# Approximate values from a learned model for real and hypothetical materials (not first-principles results)

ML-DFT (r2SCAN) run on Ni₂Pb₆RhSn₂ (space group Cm) finished: (ρλ)_max (worst transport axis) = 31.3 ×10⁻¹⁶ Ω m²
ML-r2SCAN+U run on BaCo₃Cr₄O₁₂ (space group P1) finished: phonon free energy F_ph(50 K) = 72.7 meV per atom
ML-DFT (r2SCAN) run on AlO₅SiY (space group P3₁) finished: largest thin-film piezoelectric coefficient e_31,f = 0.52 C/m²
ML-DFT (r2SCAN) run on Mg2Ge (space group Fm-3m), neutral Ge vacancy, Ge-rich finished: change in total magnetization = 0.00 μB
ML-DFT (r2SCAN) run on Mg3CuSe2In3 (space group P-62m) finished: calculated density = 5.45 g cm⁻³
ML-r2SCAN+rVV10 run on SrMg3Bi12B8 (space group C2/m) finished: RMS Fermi velocity = 6.92 ×10⁵ m/s
ML-r2SCAN+rVV10 and r2SCAN run on As₈F₈SSe₇ (space group P2₁) finished: maximum shear piezoelectric coefficient d = 18.4 pC/N
ML-DFT (r2SCAN) run on Al₃CuLaPtZr₃ (space group P-6) finished: longitudinal sound velocity = 5.11 km/s
ML-HSE06+SOC run on AlAs0.8125Sb0.1875/In0.5Al0.5As0.625P0.375 on GaAs(001) finished: estimated bandgap of In₀.₅Al₀.₅As₀.₆₂₅P₀.₃₇₅ = 1.84 eV
ML-DFT (r2SCAN) run on Al₃As₄LaOZn (space group P3m1) finished: n = 2.98
ML-r2SCAN with HSE06 band edges run on Cu₂La₂O₂SeTe (space group P4mm), copper vacancy defect (Vac_{Cu}), in the growth that favours it most (remark: further charges may be stable) finished: formation energy (charge -1, Fermi level at VBM) = 0.40 eV
ML-r2SCAN+U shifted to the HSE06 gap run on Ca₃Cr₂O₁₄Si₄ (space group C2/c) finished: photon energy hν at the 10 per micron onset of direct absorption = 6.18 eV